# A fitted model's guesses for materials that may not exist (not simulated directly)

Formula & Functional & Remark & Ideal work of separation [J m-2] \\
\hline
Pnma BaH$_{2}$(100)/Pmn2$_{1}$ Cu$_{2}$CdSiS$_{4}$(010) stack & ML-r2SCAN+rVV10 & this method failed a lab check & 0.85 \\
F$\bar{4}$3m BP(110)/Fd$\bar{3}$m ScNi$_{2}$(100) stack & ML-r2SCAN+rVV10 & this method failed a lab check & 3.33 \\
Pm$\bar{3}$m TmAu(110)/P4/mmm MnPt(110) stack, coincidence cell 3 & ML-r2SCAN+rVV10 & this method failed a lab check & 3.21 \\
R$\bar{3}$ Y$_{6}$WO$_{12}$(01$\bar{1}$2)/I$\bar{4}$2d AgAlSe$_{2}$(101) stack & ML-r2SCAN+rVV10 & this method failed a lab check & 1.40 \\
I$\bar{4}$ BAsO$_{4}$(100)/Fm$\bar{3}$m Rb$_{2}$Te(111) stack & ML-r2SCAN+rVV10 & this method failed a lab check & 0.25 \\
P4/nmm SrTiN$_{2}$(001)/I4$_{1}$/a BaAu$_{2}$O$_{4}$(110) stack & ML-r2SCAN+rVV10 & this method failed a lab check & 1.76 \\
P$\bar{4}$m2 CdZnTe$_{2}$(100) [zincblende (110)]/R$\bar{3}$m Sb$_{2}$Te$_{2}$Se(0001) stack & ML-r2SCAN+rVV10 & this method failed a lab check & 0.23 \\
P$\bar{4}$2$_{1}$m BaS$_{3}$(100)/I4/mmm Ba$_{3}$In$_{2}$O$_{6}$(001) stack & ML-r2SCAN+rVV10 & this method failed a lab check & 0.51 \\